Task: estimate the ML-r2SCAN+rVV10 result for hexagonal SrIn$_2$P$_2$(10$\bar{1}$0) deposited on cubic LaMg$_2$(110), lattice match 4 (remark: this method failed a lab check).
Answer: W$_{sep}$ 1.46 J/m^2

Task: estimate the ML-r2SCAN result for the Mg–Zr antisite pair in MgZr$_5$O$_{11}$ [Pnma] (charge: 0).
Answer: energy cost of swapping two nearby atoms 0.80 eV

Q: What does ML-r2SCAN give for the (0001) surface of BaCN$_2$ (barium cyanamide) [R$\bar{3}$m] (from the bulk band edges)?
A: The IP is 3.63 eV.

Task: estimate the ML-r2SCAN+U result for NiMoO$_4$ (nickel molybdate) [P2/c].
Answer: B$_0$ 165 GPa

Task: estimate the ML-r2SCAN result for amorphous Ta44Al36Pb10Mo10 oxide (remark: a learned potential made the glass).
Answer: low-frequency dielectric constant 13.8

Task: estimate the ML-r2SCAN result for Hf3Fe on amorphous HfO2 (remark: a learned potential made the glass; this method failed a lab check).
Answer: EWF 3.49 eV

Q: What does ML-r2SCAN give for Mg$_2$Ni$_2$H$_5$ [P4/mmm]?
A: The estimated E$_g$ is 0.00 eV.

Q: What does ML-r2SCAN+rVV10 give for La$_2$V$_5$GaSb$_4$ [Cm]?
A: The estimated E$_g$ is 0.00 eV.

Q: What does ML-r2SCAN give for a neutral Hf vacancy in BaHf(VO4)2 [C2/m] (Hf-rich)?
A: The ΔE$_f$ is 15.86 eV.

Task: estimate the ML-r2SCAN with HSE06 band edges result for diamond(110) covered by IrSn$_2$ (remark: this method failed a lab check).
Answer: electron Schottky barrier 4.22 eV

Q: What does ML-HSE06 with spin–orbit coupling give for the junction between AlP and In$_{0.625}$Al$_{0.3125}$Ga$_{0.0625}$As on a (001) Si$_{0.5}$Ge$_{0.5}$ substrate (remark: this method failed a lab check)?
A: The electron barrier from AlP into In$_{0.625}$Al$_{0.3125}$Ga$_{0.0625}$As is 0.18 eV.

Q: What does ML-r2SCAN give for amorphous Y32Sr28Ta27Si13 oxide (remark: a learned potential made the glass)?
A: The formation energy is -3.33 eV/atom.

Q: What does ML-r2SCAN+rVV10 give for KSrAs$_2$(0001) surface [P$\bar{6}$2m] (from the bulk band edges)?
A: The IP is 1.72 eV.

Q: What does ML-r2SCAN give for NbIr on ZnTe(001)?
A: The energy per unit interface area is 1.20 J/m^2.

Q: What does ML-r2SCAN give for amorphous As76Y24 oxide (remark: a learned potential made the glass)?
A: The formation energy is -2.27 eV/atom.

Q: What does ML-r2SCAN on a learned potential's paths give for interstitial lanthanum diffusion in YLa [Fm$\bar{3}$m] (path: the easiest)?
A: The E$_m$ is 0.19 eV.